Estimated by a model fitted to DFT

Ti(0001) on KTbS2(10-14) by estimated r2SCAN+rVV10 (remark: this method failed a lab check: work of separation) => work of separation 2.01 J/m²
Sr2Nb5O9(001) on LaCuOSe(102) by estimated r2SCAN+rVV10 (remark: this method failed a lab check: work of separation) => work of separation 1.2 J/m²